Estimates from a network trained on simulations for materials that may not exist (not calculations).

formula	space group	case	theory	remark	charge-state transition level (0/-1) referenced to the VBM [eV]
La2TiO5	Pnma	F on O's site	ML-HSE06 hybrid DFT	further charges may be stable	4.76